Surrogate-model predictions

formula; space group; system; method; remark; result
rhombohedral LaAlO3; -; Ni on Al's site next to Zn on La's site; ML-HSE06; -; binding energy for E_F pinned at the valence band's top 0.36 eV
BN; F-43m; Cl on N's site next to Si on N's site; ML-estimated HSE06; -; binding energy (positive if they attract) (Cl_N(+2) + Si_N(-1) → Cl_N–Si_N(+1)) 1.55 eV
α-Al2O3; -; single Ni interstitial paired with B occupying one Al site at nearest-neighbour distance; surrogate HSE06; shallow levels aren't counted; transition level above valence band (+3/+2) 0.68 eV
monoclinic HfO2; -; Na_Hf-Ti_Hf pair; ML-HSE06; shallow levels aren't counted; -1/-3 ionization level above the VBM 1.69 eV
wurtzite GaN; P63mc; complex of a single Ga interstitial and Be on the Ga sublattice at nearest-neighbour separation; surrogate HSE06; shallow levels aren't counted; ε(+2/0) referenced to the valence band edge 2.94 eV
zinc-blende GaAs; F-43m; Fe at a site normally held by Ga immediately neighbouring the Fe interstitial; surrogate HSE06; shallow levels aren't counted; transition level above valence band (0/-1) 1.15 eV
zinc-blende ZnSe; -; complex of the Mo_Zn substitutional defect and the Mn interstitial at nearest-neighbour separation; estimated HSE06; shallow levels aren't counted; thermodynamic 0/-1 level above the valence band 2.25 eV
zinc-blende SiGe; F-43m; extra, interstitial O atom beside O at a Ge site, an ordered alloy; surrogate HSE06; -; complex binding energy for total charge +1 1.1 eV